Machine-learning estimates, not calculations

Compound  Functional  Remark  Ideal work of separation [J m-2]
film of cubic ZnGa2O4(110) on cubic Ca3BiN(100)  ML-estimated r²SCAN+rVV10  -  1.91
film of fluorite-type NiSi2(110) on monoclinic Gd3BiO3(20-1)  ML-estimated r²SCAN+rVV10  this method failed a lab check: work of separation  1.79
CoAl(110) deposited on OsB2(210) (ruthenium diboride structure)  ML-estimated r²SCAN+rVV10  this method has passed no lab check, and failed one on pairs that react  3.57
Fm-3m Ca(100) on P63mc ZnS(0001)A [4H polytype]  ML-estimated r²SCAN+rVV10  this method failed a lab check: work of separation  1.83